Properties predicted by machine learning for real and hypothetical materials

With ML-r2SCAN, we obtain for orthorhombic ZrRh2Si (Cmcm) a predicted VBM–CBM gap of 0.0 eV.
With ML-r²SCAN with HSE06's shift, we obtain for Ge0.73Si0.16Nb0.11O2.055 glass (remark: a learned potential made the glass; this method failed a lab check) a predicted optical band gap (Tauc) of 5.1 eV.